SrCaB2O5 (P21/c)
functional: ML-r2SCAN
ε_ion: 5.3

Mg2BN2I (C2/c)
functional: ML-r2SCAN shifted to the HSE06 gap
n(589 nm): 2.02

YSc2Al4Ni2Si6 (I4/mmm)
functional: ML-r2SCAN
modulus of the electron spin polarization P(EF): 3.2 %

Sc3In2Al (P4/mmm)
functional: ML-r2SCAN
R(450 nm): 49.1 %

AgTaS4 (P1)
functional: ML-r2SCAN+SOC
energy separation of the spin-split valence bands: 15.00 meV

CaZn5Cu11AsAu (R3m)
functional: ML-r2SCAN
predicted fundamental gap including spin–orbit effects: 0.00 eV

NiAl2O3(O2) (C2/c)
functional: ML-r2SCAN+U
vibrational free energy F_vib at T = 600 K: 19 meV per atom

fluorite CaF2 (110) on zircon-type ZrSiO4 (100)
functional: ML-r2SCAN+rVV10
shortest distance across the interface: 2.11 Å

V4GaSnC2 (P-6m2)
functional: ML-r2SCAN
modulus of the electron spin polarization P(EF): 1.1 %

Tl6O5N (C2/m)
functional: ML-r2SCAN
Poisson ratio: 0.359

SrGaInSe4 (P21)
functional: ML-r2SCAN+SOC
linear spin-splitting coefficient of the conduction band: 0.0808 eV Å

NbSiN (P-62m)
functional: ML-r2SCAN
cohesive energy of the solid: 6.08 eV atom⁻¹

ZnMn2(TaO4)3 (P-1)
functional: ML-r2SCAN+U
energy distance to the next-lowest conduction band with the same spin orientation: 0.28 eV

Ca2RhIr3Ge4 (P-4m2)
functional: ML-r2SCAN
smallest principal plasma frequency: 2.15 eV

AlNbIrPd (Pmmm)
functional: ML-r2SCAN
volume-normalised absorption cross-section of a small spherical particle in water over 700–1350 nm: 4.83 μm²/μm³

AlHfNbO6(100) surface (P21/c), from the bulk band edges
functional: ML-HSE06
electron affinity (EA): 4.09 eV